Estimated by a model fitted to DFT

compound & method & remark & W$_{sep}$ [J/m²] \\
\hline
trigonal Co$_2$AlSi$_2$ (0001) covered by orthorhombic Ag$_3$Sn (100) & ML-estimated r²SCAN+rVV10 & - & 1.65 \\
cubic Lu$_2$Ti$_2$O$_7$ (110) covered by A15 Nb$_3$Au (110) & ML-estimated r²SCAN+rVV10 & this method failed a lab check: work of separation & 1.97 \\
P4/mmm TiAlN2(110) [rock salt (100)] on C2/m Ga2O3(100) & ML-estimated r²SCAN+rVV10 & this method failed a lab check: work of separation & 2.89 \\
monoclinic MgWO$_4$ (010) covered by rock-salt LaBi (100) & ML-estimated r²SCAN+rVV10 & this method failed a lab check: work of separation & 0.97 \\
I4/mcm Mo5Ge3(101) on Cmc21 Zn2PN3(100) & ML-estimated r²SCAN+rVV10 & this method failed a lab check: work of separation & 2.06 \\
tetragonal Nb$_5$Te$_4$ (110) covered by A15 Nb$_3$Au (100) & ML-estimated r²SCAN+rVV10 & - & 1.87 \\
hexagonal Re (10$\bar{1}$0) covered by hexagonal LaCu$_2$ (0001) & ML-estimated r²SCAN+rVV10 & - & 3.64 \\
tetragonal BaTe$_3$ (001) covered by fcc Rh (100) & ML-estimated r²SCAN+rVV10 & this method failed a lab check: work of separation & 2.32 \\
cubic MgSe (100) covered by hexagonal FeSn (0001) & ML-estimated r²SCAN+rVV10 & this method failed a lab check: work of separation & 0.95 \\
tetragonal CdAs$_2$ (110) covered by hexagonal Mg (10$\bar{1}$1) & ML-estimated r²SCAN+rVV10 & this method failed a lab check: work of separation & 1.08 \\
C40 NbGe$_2$ (0001) covered by trigonal Ti$_3$O (0001) & ML-estimated r²SCAN+rVV10 & - & 4.75 \\
orthorhombic YCuS$_2$ (100) covered by hexagonal MnSb (10$\bar{1}$0) & ML-estimated r²SCAN+rVV10 & this method failed a lab check: work of separation & 0.61 \\
W (110)/lithium niobate-structured LiTaO$_3$ (11$\bar{2}$0) interface & ML-estimated r²SCAN+rVV10 & this method failed a lab check: a work of adhesion's change between two substrates & 2.14 \\
orthorhombic NbB (010) covered by orthorhombic YGe (111) & ML-estimated r²SCAN+rVV10 & - & 3.12 \\
rhombohedral Ni$_3$S$_2$ (10$\bar{1}$1) covered by delafossite PtCoO$_2$ (0001) & ML-estimated r²SCAN+rVV10 & - & 3.69 \\
orthorhombic BaSi$_2$O$_5$ (100) covered by cubic LaSb (100) & ML-estimated r²SCAN+rVV10 & this method failed a lab check: work of separation & 0.55 \\